silver calcium chromium fluoride Ag2CaCrF7 (No. 74) / ML-r²SCAN+U shifted to the HSE06 gap / Abbe no. 52